NaBe2YO4(103) surface [I-42m] by ML-DFT-r2SCAN -> valence band maximum below the vacuum level 5.0 eV
In2SnSe4 [C2/m] by ML-r²SCAN+rVV10 -> estimated electronic band gap 0.1 eV
Sr2Pd2Bi [C2/c] by ML-DFT-r2SCAN -> electron-phonon resistivity at 300 K 59 μΩ cm
AlSiSe3 [P-31m], Si vacancy by ML-r²SCAN+rVV10 with HSE06 band edges (remark: further charges may be stable) -> (1+/0) donor level above the valence band 0.8 eV